# Machine-learning estimates for materials that may not exist (not first-principles results)

## Se6H6BrCdNO3 in P-1
ML-r²SCAN+rVV10 results
mean sound speed: 1.55 km/s

## NbAl2 in P21/c
ML-DFT-r2SCAN results
mean sound speed: 4.66 km/s

## cubic Zr$_{3}$Zn$_{2}$N in P4$_{1}$32
ML-DFT-r2SCAN results
mean sound speed: 3.66 km/s

## orthorhombic cadmium metaborate in Cmcm
ML-DFT-r2SCAN results
mean sound speed: 4.58 km/s